ML-r2SCAN predicts that a dilute Ga solute in Mo in Im-3m has a solution energy relative to the elemental solute of -0.22 eV. ML-r2SCAN+rVV10 gives the (01-18) facet of ZnTeS in R3m a surface energy γ of 0.31 J/m^2.